README: all listed values are machine-learned estimates of what the stated method would give and should not be cited as calculations or measurements. Some random noise has been added.

Evaluating the neutral binding energy (referenced to the two isolated neutral defects, positive if pairing is favoured) for the 1NN complex of Li at a site normally held by In with P on the O sublattice in bixbyite In2O3 with surrogate HSE06 gives 3.1 eV.
The surrogate HSE06 result for the neutral complex binding energy of a pair of adjacent defects in ZrO2 (P21/c) comprising the Ta-on-Zr substitution and a vacancy left by a missing O atom is -0.3 eV.
The surrogate HSE06 functional places the neutral-state binding energy for the Te-on-O substitution directly beside Sb substituting for O in InGaZnO4 (P2/m) at 0.17 eV.
Method: surrogate HSE06; property: pair stabilization energy (energy saved by combining two neutral defects into a neutral complex); structure: an added C atom on top of the layer next to S substituting for Se in monolayer MoSe2; value: -0.64 eV.
For a system consisting of Cl on the O sublattice and one Fe atom in an interstitial position side by side in ZrO2 (P21/c), the surrogate HSE06 neutral complex binding energy is 0.2 eV.
We report the surrogate HSE06 defect-pair binding energy (all species neutral, positive for attraction) for the 1NN complex of one Pt atom in an interstitial position with one In atom in place of a host Zr atom in ZrO2 as 4.69 eV.
The predicted pair binding energy for a single O vacancy in cuprite Cu2O after capturing one Ag atom in an interstitial position (remark: all defects neutral), using surrogate HSE06, is 1.3 eV.
In this work, the binding energy (neutral pair relative to its separate neutral parts, positive if bound) for Al at an interstitial site immediately neighbouring the Au-on-Al substitution in wurtzite AlN at the surrogate HSE06 level is about 6.4 eV.
In surrogate HSE06, the binding energy (separated minus paired, all defects neutral) associated with a single W atom replacing Zn with substitutional Zr on the Ga site as its nearest neighbour in InGaZnO4 (P2/m) is -0.43 eV.
For La occupying one Ga site and interstitial Ag in adjacent positions in the zinc-blende GaSb lattice, we find the surrogate HSE06 pairing energy (isolated neutral defects minus neutral pair, positive if bound) to be about 2.24 eV.
Method: surrogate HSE06; property: defect-defect binding energy; structure: a pair of adjacent defects in wurtzite BeO comprising one Nb atom in place of a host Be atom and a single O vacancy (remark: all defects neutral); value: 1.1 eV.
Based on surrogate HSE06, the binding energy for the first-neighbour pair formed by one Nb atom in an interstitial position and the Zr interstitial in SiC (F-43m) (remark: all defects neutral) is estimated at 3.54 eV.
Note that the surrogate HSE06 defect-pair binding energy (all species neutral, positive for attraction) for substitutional C on the Sn site immediately neighbouring substitutional Cl on the O site in rutile SnO2 is about 2.8 eV.
Using surrogate HSE06, we find that the pair stabilization energy (energy saved by combining two neutral defects into a neutral complex) for a pair of adjacent defects in monolayer WS2 comprising one Nb atom adsorbed on the sheet and the Fe adatom is 3.1 eV.
Surrogate HSE06 predicts the pairwise binding energy for the 1NN complex of one Sr atom in place of a host Hf atom with Zn substituting for Hf in HfSiO4 (remark: all defects neutral) to be about -1.0 eV.
Within the surrogate HSE06 approximation, the pair stabilization energy (energy saved by combining two neutral defects into a neutral complex) for the nearest-neighbour pair of Hf occupying one W site and one Ag atom in an interstitial position in WSe2 (P63/mmc) takes the value 2.11 eV.
